Surrogate-model predictions

Q: What does ML-predicted r²SCAN+rVV10 give for the orthorhombic BeAl₂O₄(100)/orthorhombic Sr₂Sn(101) interface?
A: The separation work is 2.46 J/m2.

Q: What does ML-predicted r²SCAN+rVV10 give for the tetragonal MoB(001)/tetragonal Zr₃GeO₈(001) interface (remark: this method failed a lab check: work of separation)?
A: The separation work is 1.54 J/m2.

Task: estimate the ML-predicted r²SCAN+rVV10 result for R-3 YI3(0001) on F-43m ZnS(111)A.
Answer: separation work 0.48 J/m2

Task: estimate the ML-predicted r²SCAN+rVV10 result for the cubic Na₂Te(110)/tetragonal ZnSnSb₂(110) interface.
Answer: separation work 0.55 J/m2

Task: estimate the ML-predicted r²SCAN+rVV10 result for P63/mmc Pr(0001) on Pnma Ca3SiO(100) (remark: this method failed a lab check: work of separation).
Answer: separation work 1.08 J/m2

Task: estimate the ML-predicted r²SCAN+rVV10 result for I4/mcm Zr2Si(001) on P21/m TaS3(10-2).
Answer: separation work 3.07 J/m2

Q: What does ML-predicted r²SCAN+rVV10 give for the orthorhombic Pd₃Te₂(010)/cubic Co₂FeAl(100) interface?
A: The separation work is 3.42 J/m2.

Q: What does ML-predicted r²SCAN+rVV10 give for R3c Ag3AsSe3(11-20) on Pnma SnS(100)?
A: The separation work is 0.4 J/m2.